Machine-learning estimates, not calculations

- o-HfO2 (space group Pca21), Sr substituting for Hf and a single Lu atom replacing Hf on neighbouring sites: surrogate HSE06 fixed-charge binding energy (q = +1) 0.41 eV